Machine-learning estimates, not calculations

| formula | symmetry | case | method | result |
|---|---|---|---|---|
| alpha-quartz silica | P3221, no. 154 | Be-Mg pair (BeSi–MgSi) | ML-predicted HSE06 | binding energy Eb (isolated defects minus complex) for neutral defects 3 eV |
| zinc-blende ZnSe | F-43m | Cl on Se's site next to Ga on Se's site | ML-estimated HSE06 | binding energy Eb (isolated defects minus complex) for (Cl_Se-Ga_Se)⁰ formed from Cl_Se⁺¹ + Ga_Se⁻¹ 0.64 eV |
| HfO2 | Pca21 | Al on Hf's site next to interstitial Mn | surrogate HSE06 | binding energy Eb (isolated defects minus complex) for (Al_Hf-Mn_i)⁻² formed from Al_Hf⁻¹ + Mn_i⁻¹ 0.32 eV |
| cubic indium oxide | - | Re-W pair (ReIn–WIn) | estimated HSE06 | binding energy Eb (isolated defects minus complex) for (Re_In-W_In)⁺³ formed from Re_In⁺¹ + W_In⁺³ + e⁻ -0.12 eV |